Rough figures, taken from calculations and perturbed at random

According to approximate HSE06, the Ge_Al-Ca_Al associate in corundum (alumina) has an Eb (isolated defects minus complex) for neutral defects of 5.75 eV.